A fitted model's guesses for real and hypothetical materials (not first-principles results)

| Compound | Space group | Case | Theory | Remark | Result |
|---|---|---|---|---|---|
| Ba5Pt2O9 | P321 | Cl on O's site, in the growth that favours it most | ML-r2SCAN with HSE06 band edges | further charges may be stable | formation energy with Fermi level in mid gap 2.39 eV |
| Ir3Cu on amorphous Al2O3 with 7 O/nm² between them | - | - | ML-r2SCAN | a learned potential made the glass; this method failed a lab check | effective work function 6.20 eV |
| MgFeI4 | I-4, tetragonal | - | ML-r2SCAN+U+rVV10 | - | estimated band gap 2.48 eV |
| SrSn5Se6 | C2/m, monoclinic | neutral missing Sr atom, Sr-rich | ML-r2SCAN+rVV10 | - | defect formation energy 4.00 eV |
| TiFeGa | Pnma, orthorhombic | (001) facet | ML-r2SCAN | - | work function 4.12 eV |
| Cs24Nb7SbO32 | R3m, rhombohedral | - | ML-HSE06 | - | estimated band gap 4.26 eV |
| Ga0.6875Al0.3125N/In0.0625Al0.3125Ga0.625N heterojunction, coherently strained to (0001)-oriented AlN | - | - | ML-HSE06 with spin–orbit coupling | this method failed a lab check | electron barrier from the first layer into the second -0.24 eV |
| Zn2NiP3 | C2/m | (010) surface | ML-r2SCAN | - | surface energy 0.71 J/m2 |
| ScHfSn2 | P4/mmm, tetragonal | (100) facet | ML-r2SCAN | - | work function 4.03 eV |
| AgCu3P3O8F6 | C2/c, monoclinic | - | ML-r2SCAN+U | - | energy of formation -2.04 eV/atom |
| Rb3SiSe3 | C2/m, monoclinic | - | ML-HSE06 | - | estimated band gap 3.23 eV |
| La4FeZn | P1, triclinic | - | ML-r2SCAN | - | plasma frequency 1.65 eV |
| ZnGeO3 | R-3, rhombohedral | Br dopant on an O site | ML-HSE06 | further charges may be stable | transition level above valence band (+1/0) 4.37 eV |
| SrMnO3 | P21/c, monoclinic | - | ML-r2SCAN | - | mean linear thermal expansion at 300 K 9.6 ppm/K |
| V2Mn3O8 | P63mc, hexagonal | - | ML-r2SCAN+U and HSE06 | - | static permittivity 15.1 |
| a-In0.36Al0.29Zn0.2Sn0.15O1.48 | - | - | ML-r2SCAN+rVV10 | a learned potential made the glass | Young's modulus 117 GPa |